{"formula": "monoclinic Rb₂OsF₂Cl₄", "sg": "C2/m, No. 12", "xc": "ML-r2SCAN+rVV10", "valence-band hole effective mass [m_0]": 5}
{"formula": "CuGeSO6", "sg": "P1", "xc": "ML-DFT-r2SCAN", "valence-band hole effective mass [m_0]": 9}
{"formula": "RbTe3O6F", "sg": "R-3", "xc": "ML-DFT-r2SCAN", "valence-band hole effective mass [m_0]": 3.2}
{"formula": "monoclinic Tl₂PuCl₆", "sg": "C2/m, No. 12", "xc": "ML-r2SCAN+rVV10", "valence-band hole effective mass [m_0]": 2.7}
{"formula": "tetragonal Pr₂Ti₂O₅S₂", "sg": "I4/mmm, No. 139", "xc": "ML-DFT-r2SCAN", "valence-band hole effective mass [m_0]": 0.8}
{"formula": "trigonal La₆Tb₂MgVGe₂S₁₈", "sg": "P3, No. 143", "xc": "ML-DFT-r2SCAN", "valence-band hole effective mass [m_0]": 12}
{"formula": "monoclinic Sr₆Ca₃MgAs₈", "sg": "P2₁/c, No. 14", "xc": "ML-r2SCAN+rVV10", "valence-band hole effective mass [m_0]": 0.9}
{"formula": "orthorhombic Cs₂PdSe₂", "sg": "Immm, No. 71", "xc": "ML-r2SCAN+rVV10", "valence-band hole effective mass [m_0]": 1.2}
{"formula": "Ca3InAs3", "sg": "Cmce", "xc": "ML-r2SCAN+rVV10", "valence-band hole effective mass [m_0]": 0.6}
{"formula": "monoclinic AsOBr", "sg": "C2, No. 5", "xc": "ML-r2SCAN+rVV10", "valence-band hole effective mass [m_0]": 1.3}
{"formula": "triclinic BaLaNiTaO₆", "sg": "P1, No. 1", "xc": "ML-r2SCAN+U", "valence-band hole effective mass [m_0]": 4}
{"formula": "monoclinic Rb₈Sb₂S", "sg": "C2/m, No. 12", "xc": "ML-r2SCAN+rVV10", "valence-band hole effective mass [m_0]": 3.0}